Estimates from a network trained on simulations (not calculations)

ML-HSE run on Li2ScTiS4 (P2/m) finished: predicted energy band gap = 1.31 eV
ML-HSE run on YCr6BiTe4 (Cmm2) finished: predicted energy band gap = 0.04 eV
ML-HSE run on AgAuAl3PTe4 (C2) finished: predicted energy band gap = 1.60 eV
ML-DD-RSH-CAM run on Sr2SnCO6 (I4/mmm) finished: predicted energy band gap = 5.96 eV